## Al₂NiZr₂ in C2/c, No. 15, (7 1 1̄) surface plane
ML-r2SCAN meta-GGA results
work function Φ: 4.03 eV